Rough figures, taken from calculations and perturbed at random

YOF in R-3m, C_i^-2, rhombohedral by approximate r2SCAN (remark: At the highest saddle the closed shell isn't the lowest electronic state) → hopping barrier for long-range diffusion (within the (0 0 1) plane) 2.77 eV